LiScSi$_{2}$O$_{6}$ clinopyroxene (No. 15) | ML-r²SCAN | static permittivity 9
RaSiSe$_{3}$ (No. 62), (2 1 0) slab | ML-r²SCAN | ionization energy 5.2 eV
Li3La8AgC8N16F12 (P1) | ML-r²SCAN | static permittivity 15
Cd$_{0.4375}$Zn$_{0.5625}$Se–Mg$_{0.375}$Cd$_{0.625}$S heterointerface, strained to InP (110) | ML-HSE06+SOC (remark: this method failed a lab check) | hole barrier from the first layer into the second 0.8 eV
K2PdSe2 (Immm), (011) surface, from the bulk band edges | ML-r2SCAN+rVV10 | ionization energy 3.6 eV
a-Y$_{21.7}$La$_{15}$Si$_{2.8}$O$_{60.6}$ | ML-HSE (remark: a learned potential made the glass) | estimated gap with tail states 4.9 eV
Nb5Zn (P4/mmm), (110) surface | ML-r²SCAN | surface energy 2.2 J/m2
WRh$_{3}$/CdTe(110) Schottky contact | ML-r²SCAN | interface energy 1.2 J/m²
Al$_{2}$Zn$_{4}$O$_{9}$ (No. 9) | ML-r2SCAN+U | shear modulus 40 GPa
amorphous NiTaNb alloy (atomic ratio Ni:Ta:Nb = 78:11:11) | ML-r²SCAN (remark: a learned potential made the glass; the modulus is about 15% above a fully relaxed glass's) | Young's modulus 138 GPa
silver (No. 225), single ruthenium impurity atom | ML-r²SCAN | heat of solution from its element 2.0 eV
Tl(0001)/HfSiO$_{4}$(100) stack | ML-r2SCAN+rVV10 (remark: this method failed a lab check) | work of separation 0.5 J/m²
Cr$_{2}$RhIr (No. 65), (1 0 0) slab | ML-r²SCAN | work function 4.5 eV
a-Si$_{18.6}$Al$_{14.3}$Zr$_{2.9}$O$_{64.3}$ | ML-r2SCAN+rVV10 (remark: a learned potential made the glass) | Young's modulus 88 GPa
YAgTe2 (P-421m), Mg on Y's site | ML-r2SCAN+rVV10 with HSE06 band edges (remark: further charges may be stable) | transition level above valence band (0/-1) 0.0 eV
C$_{16}$H$_{18}$N$_{4}$S$_{2}$ (No. 14), (0 1 0) slab, from the bulk band edges | ML-r2SCAN+rVV10 | ionization energy 5.2 eV